Every entry in this file is a machine-learned estimate of what the listed functional would return, not a calculated or measured result. Some random noise has been added.

The table lists the ML-estimated hybrid DFT (HSE06) association energy (energy released on pairing) for neutral pair from neutral constituents for the Nb_i-Ag_Si associate in diamond cubic Si as 2.3 eV.
The segregation energy (negative when the best interface site is more stable than a site inside the semiconductor) for a single Mo interstitial at the junction of a-Al₂Hf₂O₇ and Si(100) (remark: an idealized interface; a learned potential made the glass), according to ML-estimated DFT (r2SCAN), is about 0.18 eV.
ML-estimated DFT (r2SCAN) segregation energy (dopant energy at the best interface site minus that inside the semiconductor) for Hf at an interstitial site placed at the TaNi₂-on-Si(111) interface (remark: an idealized interface): about -2.14 eV.
With ML-estimated DFT (r2SCAN), the relaxed separation work for the Pd(111)/CaO(110) boundary decorated with S at 1/2 monolayer coverage (remark: not checked against measurements) is about 0.9 J/m2.
ML-estimated hybrid DFT (HSE06) | the (Mo_{Ge} + Ru_{Ge}) complex in diamond-cubic Ge (Fd-3m) | association energy for neutral defects (energy cost of separating the pair) | 1.2 eV
Evaluating the interstitial trapping energy (energy before capture minus energy after, neutral charge states throughout) for interstitial Co held at the vacancy-centred Te4V cluster in diamond-cubic germanium (Fd3̄m) with ML-estimated hybrid DFT (HSE06) gives 1.58 eV.
Our ML-estimated hybrid DFT (HSE06) estimate of the pairing energy (positive means attraction) for neutral pair from neutral constituents for a defect pair of a manganese interstitial defect and a boron interstitial defect in InGaZnO<sub>4</sub> (P2/m, an ordered alloy) is 0.9 eV.
ML-estimated DFT (r2SCAN) puts the interfacial segregation energy for C at an interstitial site at the junction of Mo₃Si and Si(111) (remark: an idealized interface) at -1.6 eV.
Within ML-estimated r2SCAN+rVV10, the impurity-modified work of separation for In(101) in contact with Ni₂Si(210) across an interface containing 4.0 atoms of B per square nanometre (remark: this method has passed no lab check, and failed one on pairs that react) comes to about 1.7 J/m2.
Entry for the complex formed by a missing O atom and a Co-on-Sn substitution in rutile SnO2 (P42/mnm): ML-estimated hybrid DFT (HSE06) E_bind (isolated defects minus complex) for neutral pair from neutral constituents = 2.16 eV.
For a system consisting of Cu in an interstitial position paired with Ta in an interstitial position in CdTe (cadmium telluride), the ML-estimated hybrid DFT (HSE06) E_bind for neutral defects (positive = bound) is 1.13 eV.
For the binding energy (positive if they attract) (between neutral defects) for the O_Si–Alᵢ center in diamond cubic Si (Fd3̄m), the ML-estimated hybrid DFT (HSE06) value is about 3.7 eV.
Property: interfacial work of separation; system: the interface between Ir(001) and TiO2-terminated BaTiO₃(001) containing H at an areal density of 14.2 nm^-2 (remark: this method failed a lab check: a work of adhesion's change between two substrates); ML-estimated r2SCAN+rVV10 value: 0.6 J/m2.
The entry for an overlayer of Pd(001) on IrO₂(110) with Cl at an areal density of 10.0 nm^-2 at the buried interface (remark: not checked against measurements) records the ML-estimated DFT (r2SCAN) work of separation after relaxation as 0.8 J/m2.
Q: What is the ML-estimated hybrid DFT (HSE06) total vacancy-dopant binding energy for a dopant-vacancy complex of composition Al2TeV in diamond-cubic Ge (Fd-3m) (remark: all defects neutral)? A: 3.9 eV.
Checked the ML-estimated DFT (r2SCAN) minimum segregation energy (interface minus semiconductor interior, at the most favourable site) for B on the Si sublattice sitting between the Zn film and the Si(111) surface (remark: an idealized interface) and got -0.1 eV.
